SrNb₂O₆ (011)/Ge (110) junction by ML-r2SCAN+rVV10 with HSE06 band edges → valence offset (film less substrate) -3.85 eV
C4H10CdBr4F6N2 [C2/c] by ML-r2SCAN+rVV10 → hole mass 3.6 m_e
a-Ga₁₂Ge₁₄Te₄₂Se₃₂ (at.%) by ML-r2SCAN+D3 (remark: a learned potential made the glass) → formation energy -0.15 eV/atom
CsCr(NH₃)₆(BrC₄)₂Br₂ [R-3] by ML-r2SCAN+U+rVV10 → electron effective mass 17.2 m_e
YGe₂Sn₂ [P4/nmm] by ML-DFT (r2SCAN) → plasma frequency 5.26 eV
C₈H₉IO₂ [Cmc2₁] by ML-r2SCAN+rVV10 → electron effective mass 4.3 m_e
Tl₂MnF₆ [F-43m] by ML-GW (G0W0 from r2SCAN) → estimated band gap 4.37 eV
Mn2HfSe4 [Pbam] by ML-r2SCAN+rVV10 → shear modulus 26.1 GPa